Machine-learning estimates for materials that may not exist:

formula	space group	system	method	remark	result
tetragonal ScTi2Ta	P4/mmm, #123	-	ML-DFT (r2SCAN)	-	shear modulus G 39.5 GPa
orthorhombic SrAg2SiS4	I222, #23	interstitial H atom (H_i), growth conditions giving the lowest defect formation energy	ML-r2SCAN with HSE06 band edges	further charges may be stable	midgap formation energy 1.44 eV
tetragonal TiAlN2(001) [rock salt (100)] grown on rhombohedral La2GeI2(0001)	-	-	ML-r2SCAN+rVV10	this method failed a lab check	work of interfacial separation 0.70 J/m2
interface between Cd(0001) and LaGaO3(100)	-	-	ML-r2SCAN+rVV10 with HSE06 band edges	-	Φ_Bn 1.68 eV
tetragonal Ti5TaPd8	P4/mmm, #123	-	ML-DFT (r2SCAN)	-	bulk modulus B 175 GPa
orthorhombic Ba3Al2	Cmmm, #65	-	ML-DFT (r2SCAN)	-	bare plasma frequency ω_pl 2.03 eV
trigonal Y2ScN3	P-3m1, #164	interstitial H atom (H_i)	an ML model of the study of a defect (r2SCAN, against HSE06's band edges)	further charges may be stable	ΔH_f of the defect at E_F = E_VBM + E_g/2 in its most favorable growth limit 0.45 eV
orthorhombic Sc3Zr13	Amm2, #38	(122) slab	ML-DFT-PBEsol	-	work function 3.58 eV